crystal, symmetry, case, functional, workfunction [eV]
Ca3Sc4Bi4, Immm, (012) surface, ML-r2SCAN, 3.01